A machine-learned model estimated all of the following values to approximate the stated functional; they are not calculations or measurements. Some random noise has been added.

The neutral-interstitial binding energy for one Ta atom in an interstitial position held at the dopant-decorated vacancy InV in silicon, according to ML-estimated HSE06, is 2.70 eV.
For one Cl atom in an interstitial position trapped by a complex of one vacancy and three Ga on adjoining lattice sites in Si (remark: all defects neutral), we find the ML-estimated HSE06 interstitial-to-cluster binding energy to be about 4.8 eV.
We report the ML-estimated HSE06 neutral-pair binding energy (positive when the pair is more stable than its separate neutral parts) for interstitial Ru and the Re_Si substitutional defect in adjacent positions in the silicon lattice as 1.78 eV.
For the complex formed when one C atom in an interstitial position joins a vacancy whose nearest neighbours include four S in Si (remark: all defects neutral), we find the ML-estimated HSE06 incremental interstitial binding energy to be about 0.3 eV.
With ML-estimated HSE06, the binding energy of the added interstitial for a single Ta interstitial attached to a monovacancy with four Zn substituted in its first shell in germanium (remark: all defects neutral) is about 2.5 eV.
The binding energy (cost of moving the two defects far apart, all species neutral) for Ca substituting for Ge and one Co atom in place of a host Ge atom in adjacent positions in the SiGe (F-43m) lattice, according to ML-estimated HSE06, is 1.11 eV.
The binding energy (energy released when two neutral defects form a neutral pair) for the nearest-neighbour pair of the Au_i defect and an interstitial Mo atom in Ge (Fd-3m), according to ML-estimated HSE06, is 1.0 eV.
For a complex of O at an interstitial site and N on the Si sublattice at nearest-neighbour separation in SiGe, ordered as zinc blende (the real alloy is random), ML-estimated HSE06 gives the pair stabilization energy (energy saved by combining two neutral defects into a neutral complex) as 1.06 eV.
For the defect in silicon made by adding an extra Ag atom between lattice sites to a monovacancy with two Bi substituted in its first shell, we find the ML-estimated HSE06 trapping energy (energy released when the neutral cluster binds one more neutral interstitial) to be 2.8 eV.
ML-estimated HSE06 | one C atom in place of a host Ge atom immediately neighbouring Br on the Ge sublattice in SiGe, ordered as zinc blende (the real alloy is random) | complex binding energy (sum of the two neutral formation energies minus that of the neutral pair) | 1.1 eV
For the full dissociation energy (cost of separating the cluster into a vacancy and individual dopants, all neutral) of the vacancy-dopant cluster Al2MgV in germanium, ML-estimated HSE06 yields 2.23 eV.
The defect-pair binding energy obtained with ML-estimated HSE06 for a defect pair in silicon with substitutional O next to the N interstitial (remark: all defects neutral) is 2.1 eV.
The table lists the ML-estimated HSE06 neutral-pair binding energy for the nearest-neighbour configuration of the Ag interstitial and one Sc atom in an interstitial position in SiGe (F-43m) as 1.19 eV.
The ML-estimated HSE06 result for the binding energy (separated minus paired, all defects neutral) of SiGe, ordered as zinc blende (the real alloy is random) containing a single Cu atom replacing Si and one S atom in place of a host Ge atom as nearest neighbours is 2.0 eV.
For the association energy (energy released on pairing, with all species neutral) of Sr on the Si sublattice and substitutional Mg on the Ge site side by side in SiGe, ML-estimated HSE06 yields 2.5 eV.
For a system consisting of N substituting for Si with Ru at a site normally held by Ge as its nearest neighbour in SiGe, ordered as zinc blende (the real alloy is random), the ML-estimated HSE06 binding energy (drop in energy from two distant neutral defects to one neutral pair) is 1.7 eV.
